Al0.5Ga0.5Sb/In0.0625Al0.9375As on AlAs(001) / ML-HSE06 + spin-orbit coupling (remark: this method failed a lab check) / hole barrier from the first layer into the second 1.45 eV
In$_{0.1875}$Al$_{0.0625}$Ga$_{0.75}$As/In$_{0.625}$Ga$_{0.375}$P heterostructure (substrate: GaAs(001)) / ML-HSE06 + spin-orbit coupling (remark: this method failed a lab check) / hole barrier from the first layer into the second 0.47 eV
In$_{0.25}$Al$_{0.1875}$Ga$_{0.5625}$As/ZnSe$_{0.375}$Te$_{0.625}$ heterostructure (substrate: Zn$_{0.375}$Cd$_{0.25}$Mg$_{0.375}$Se(001)) / ML-HSE06 + spin-orbit coupling (remark: this method failed a lab check) / electron barrier from the first layer into the second 0.65 eV
monolayer GaTe on Ti(11-20) / ML-r²SCAN+rVV10 / unrelaxed work of separation 4.62 J/m²
film of CuZn(110) on YF$_{3}$(010) / ML-r²SCAN+rVV10 (remark: this method failed a lab check) / work of separation 0.32 J/m²
In0.375Ga0.625N/In0.125Ga0.875N on In0.1875Ga0.8125N(10−10) / ML-HSE06 + spin-orbit coupling (remark: this method failed a lab check) / electron barrier from the first layer into the second 0.47 eV
BaSnO$_{3}$/NaSbO$_{3}$ heterostructure (substrate: PbSnO$_{3}$(001)) / an ML model of a dielectric-dependent hybrid + spin-orbit coupling (remark: this method failed a lab check) / hole barrier from the first layer into the second -0.08 eV
As$_{0.65}$Te$_{0.35}$ glass / ML-r²SCAN+D3 (remark: a learned potential made the glass) / formation energy 0.12 eV/atom
Zn(0001) on MoO3(100) (molybdite structure) / ML-r²SCAN+rVV10 with HSE06 band edges / electron barrier 0.44 eV
CoSi$_{2}$(111) contact to HfS$_{2}$ monolayer / ML-r²SCAN+rVV10 / unrelaxed work of separation 0.40 J/m²
P4/mmm MnIr(101) on Pnma GdAlO3(110) / ML-r²SCAN+rVV10 (remark: this method failed a lab check) / work of separation 1.70 J/m²
Y3GaN (space group Pm-3m), neutral N vacancy, N-rich / ML-DFT-r2SCAN / defect formation energy 4.68 eV
CdP$_{8}$N$_{14}$ (space group Cmce), Cd-on-N antisite / ML-DFT-HSE06 (remark: further charges may be stable) / transition level above valence band (0/-1) 3.12 eV
OsSbS (space group P2$_{1}$/c) / ML-DFT-r2SCAN / static permittivity 23.0
Cu$_{2}$ZnGeSe$_{4}$ (space group I$\bar{4}$2m) / ML-DFT-r2SCAN / static permittivity 13.8
Ga$_{0.46}$Ge$_{0.37}$W$_{0.17}$O$_{1.94}$ glass / ML-r²SCAN+rVV10 (remark: a learned potential made the glass) / formation energy -1.91 eV/atom
Se$_{0.61}$Si$_{0.39}$ glass / ML-r²SCAN+D3 (remark: a learned potential made the glass) / estimated gap without tail states 2.31 eV
K3CuO2 (space group P41212), interstitial Cu, in the growth that favours it most / ML-r²SCAN with HSE06 band edges (remark: further charges may be stable) / formation energy with Fermi level in mid gap 1.88 eV
tin indium zinc oxide glass (Zn/(Sn+In+Zn) = 0.3, In/(Sn+In+Zn) = 0.29) / ML-r²SCAN+rVV10 (remark: a learned potential made the glass) / density 6.49 g/cm³
Ti$_{3}$Ni$_{8}$Sn$_{9}$O$_{32}$ (space group Pm) / ML-DFT-r2SCAN / mean linear thermal expansion at 300 K 5.9 ppm/K
film of RhSi on β-Ga$_{2}$O$_{3}$(100) / ML-r²SCAN with HSE06 band edges (remark: this method failed a lab check) / electron barrier 0.43 eV
GeScO$_{3}$ (space group P2$_{1}$/c) / ML-DFT-r2SCAN / shear modulus 54 GPa
Sc9Zn2Cu6Pd (space group P3m1), Cu and Sc on each other's sites, charge: 0 / ML-DFT-r2SCAN / energy to exchange two nearby atoms 1.13 eV
Sc(0001) contact to phosphorene monolayer / ML-r²SCAN+rVV10 / unrelaxed work of separation 4.81 J/m²
Ti$_{3}$Ge$_{2}$N$_{2}$ (space group P6$_{3}$/mmc) / ML-DFT-HSE06 / estimated band gap 0.00 eV
NaSiB$_{6}$ (space group Cmcm) / ML-DFT-r2SCAN / static permittivity 9.8
Cs16PdHg7I8Br24 (space group Cm) / ML-HSEsol / estimated band gap 2.45 eV
La3AlGaPd7Au2 (space group P4/mmm), (113) surface / ML-DFT-r2SCAN / surface energy 1.07 J/m²
As$_{0.51}$S$_{0.23}$In$_{0.19}$Ge$_{0.07}$ glass / ML-r²SCAN+rVV10 (remark: a learned potential made the glass) / formation energy -0.18 eV/atom
crystalline W$_{3}$ScN$_{4}$/a-ZrO$_{2}$ stack, interfacial oxygen 2 nm⁻² / ML-DFT-r2SCAN (remark: a learned potential made the glass; this method failed a lab check) / effective work function 3.90 eV
SrY$_{3}$MgSi$_{2}$O$_{10}$ (space group P2$_{1}$/c) / ML-DFT-r2SCAN (remark: without LO-TO splitting) / top optical phonon 961 cm⁻¹
Zn$_{0.8125}$Cd$_{0.1875}$Se/AlP$_{0.5}$Sb$_{0.5}$ heterostructure (substrate: InP(001)) / ML-HSE06 + spin-orbit coupling (remark: this method failed a lab check) / electron barrier from the first layer into the second 0.32 eV